non-crystalline Lu₂O₃/In₂O₃-doped ZnO (20.9 mol% Lu₂O₃ and 1.8 mol% In₂O₃) | ML-r2SCAN+rVV10 (remark: a learned potential made the glass) | elastic modulus: 96 GPa
Hg₂(O₂)Br (C2/m) | ML-HSE06 | predicted band gap: 1.88 eV
β-Al₁.₂₅In₀.₂₅Ga₀.₅O₃/β-In₀.₅Al₁.₅O₃ heterostructure on β-Al₀.₇₅Ga₁.₂₅O₃(2̄01) | an ML model of a dielectric-dependent hybrid + spin-orbit coupling (remark: this method failed a lab check) | conduction-band offset (β-Al₁.₅In₀.₅O₃ minus β-Al₁.₂₅In₀.₂₅Ga₀.₅O₃): 0.20 eV
CuAl(001)/Bi₄Si₃O₁₂(100) | ML-r2SCAN+rVV10 with HSE06 band edges (remark: this method failed a lab check) | n-type barrier height: 2.03 eV